Output of a DFT surrogate for known or invented materials:

We ran ML-r²SCAN+rVV10 with HSE06 band edges on the Ca$_{Li}$ defect in lithium silver sulfide Li$_3$AgS$_2$ in Ibam, #72 (remark: further charges may be stable) and found that its transition level ε(0/-1) measured from the VBM is 2.89 eV.

When the (110) face of aluminum zirconium nitride AlZr$_{31}$N$_{32}$ in Pm$\bar{3}$m, #221 is calculated with ML-r2SCAN, the work function φ is 2.55 eV.

When Ba$_2$Mg$_4$Ag$_3$Sn$_3$Pt$_6$ in P4/mmm, #123 is calculated with ML-r2SCAN (remark: without LO-TO splitting), the maximum zone-center phonon frequency (no LO-TO splitting) is 256 1/cm.

When the (201) face of K$_5$PdH$_2$Mo in P4/mmm, #123 is calculated with ML-r²SCAN+rVV10, the surface energy γ is 0.21 J/m².

When bilayer PbO is calculated with ML-r²SCAN+rVV10 (remark: this method failed a lab check), the work of adhesion is 0.352 J/m².

When P4/mmm FeNi(001) on P63mc CdO(0001)A is calculated with ML-r²SCAN+rVV10 with HSE06 band edges (remark: this method failed a lab check), the barrier height Φ$_{Bn}$ is -0.69 eV.

When the neutral Va$_{Co}$ defect in Cr23C6-type Co$_{23}$B$_6$ (Co-rich limit) is calculated with ML-r2SCAN, the defect formation enthalpy ΔH$_f$ is 1.15 eV.

When the neutral Va$_{O}$ defect in cadmium tin oxide CdSnO$_3$ in P$\bar{1}$, #2 (O-rich limit) is calculated with ML-r2SCAN, the defect formation enthalpy ΔH$_f$ is 3.57 eV.

When the K$_{i}$ defect in potassium scandium hafnium sulfide K$_3$Sc$_3$HfS$_8$ in R$\bar{3}$m, #166 is calculated with ML-r²SCAN+rVV10 with HSE06 band edges (remark: further charges may be stable), the transition level ε(+1/0) measured from the VBM is 2.45 eV.

When a-HfO$_2$ covered by Nb$_3$Ti is calculated with ML-r2SCAN (remark: a learned potential made the glass; this method failed a lab check), the Φ$_m$,eff is 3.69 eV.

We ran an ML model of a learned potential on amorphous Al55S45 oxynitride with 40% N and found that its density ρ is 3.18 g cm⁻³.

When the palladium selenide Pd$_5$Se$_2$ in C2/c, #15 is calculated with ML-r2SCAN, the plasma frequency is 2.66 eV.